| crystal | symmetry | system | functional | remark | result |
|---|---|---|---|---|---|
| ZrBa4O6 | R-3c | - | ML-r2SCAN | - | bulk modulus 82 GPa |
| hexagonal La(0001)/tetragonal ZnGeP2(110) | - | - | ML-r2SCAN+rVV10 | this method failed a lab check | work of separation 2.51 J m⁻² |
| Cu2Pd11Au13Ge13 | R3 | neutral gold monovacancy (VAu), Au-rich | ML-r2SCAN | - | formation enthalpy 0.23 eV |
| PuYBr6 | C2 | (101) face | ML-r2SCAN+rVV10 | - | surface energy γ 0.22 J m⁻² |